Surrogate-model predictions

- rock-salt NdTe(100) on CsCl-type PrHg(111): estimated r2SCAN+rVV10 work of separation 1.3 J/m²